Ca3TaP3O (Pnma) by ML-r²SCAN+rVV10 -> estimated hydrostatic deformation potential of the gap (dE_g/dlnV) 1.49 eV
Sc4Si2O7S3 (I41/amd) by ML-DFT-r2SCAN -> estimated hydrostatic deformation potential of the gap (dE_g/dlnV) -0.82 eV
Zr11Co6CuBi2O40 (C2) by ML-r²SCAN+U -> estimated hydrostatic deformation potential of the gap (dE_g/dlnV) 0.42 eV
BaTa2SiS10 (R-3c) by ML-DFT-r2SCAN -> estimated hydrostatic deformation potential of the gap (dE_g/dlnV) 1.24 eV
K3PtFS2O6Cl2 (P212121) by ML-DFT-r2SCAN -> estimated hydrostatic deformation potential of the gap (dE_g/dlnV) 0.35 eV
Zn2MnHfO6 (R3) by ML-r²SCAN+U -> estimated hydrostatic deformation potential of the gap (dE_g/dlnV) -4.69 eV
C8H8EuSO9 (P-1) by ML-r²SCAN+rVV10 -> estimated hydrostatic deformation potential of the gap (dE_g/dlnV) -1.25 eV
Sr2Cu(SeO3)3 (P-1) by ML-DFT-r2SCAN -> estimated hydrostatic deformation potential of the gap (dE_g/dlnV) -0.07 eV
SnThVO6 (P42nm) by ML-r²SCAN+U -> estimated hydrostatic deformation potential of the gap (dE_g/dlnV) 0.38 eV
Rb4Fe2Te8Pb10Se7 (P-1) by ML-r²SCAN+rVV10 -> estimated hydrostatic deformation potential of the gap (dE_g/dlnV) 0.97 eV
P4N4Br8 (P42/n) by ML-r²SCAN+rVV10 -> estimated hydrostatic deformation potential of the gap (dE_g/dlnV) -0.02 eV
Ho3TaGe2SeO11 (C2/c) by ML-r²SCAN+rVV10 (remark: 4f levels left out) -> estimated hydrostatic deformation potential of the gap (dE_g/dlnV) -0.82 eV